Values estimated by a neural network for known or invented materials (not calculations).

## C2/m As2Te3(100) on P42/nmc HfO2(101)
ML-r2SCAN+rVV10 with HSE06 band edges results
valence offset (film less substrate): 3.1 eV

## BaO2H2 (001) (P2_1/c) on FeSe2 (101) (Pnnm)
ML-r2SCAN+rVV10 with HSE06 band edges results
valence offset (film less substrate): -1.5 eV

## SrF2 (111) (Fm-3m) on Si (110) (Fd-3m), lattice match 2
ML-r2SCAN+rVV10 with HSE06 band edges results
valence offset (film less substrate): -5.9 eV

## F-43m ZnS(110) on Ia-3d Gd3Ga5O12(110)
ML-r2SCAN+rVV10 with HSE06 band edges results
remark: 4f levels left out
valence offset (film less substrate): 1.9 eV

## BaTiO3 (11-20) (R3m) on MgAl2O4 (100) (Fd-3m)
ML-r2SCAN+rVV10 with HSE06 band edges results
valence offset (film less substrate): 0.7 eV

## BaF2 (110) (Fm-3m) on InGaAs2 (100) (P-4m2) [zincblende (110)]
ML-r2SCAN+rVV10 with HSE06 band edges results
valence offset (film less substrate): -5.6 eV

## MgAl2C2 (0001) (P-3m1) on BP (110) (F-43m)
ML-r2SCAN+rVV10 with HSE06 band edges results
valence offset (film less substrate): 0.3 eV

## P43212 Cu2S(100) on Fm-3m PbF2(111)
ML-r2SCAN+rVV10 with HSE06 band edges results
valence offset (film less substrate): 2.5 eV